Estimates, from a fitted model

# ML-estimated highest zone-centre phonon frequency [cm⁻¹]
Ba3WS6 470
Na3TaO8 880
Ba4Ho3O10 610
V0.2Mo0.8O2 790
RbSnICl3 290
Ge2CO4 1300
GeMo6O8 720
monoclinic Tl2ZnBr4 (space group P21, no. 4) 180
cesium tetrabromopalladate(II) 240
Sr3MoO6 780
Sr2YbFeO5 690
Ce3Si2N2 560
MgGeP2 (space group I-42d) 400
Dy1.25Er0.75Ti2O7 810
Mg4Sb2O9 750
CsNaWO4 930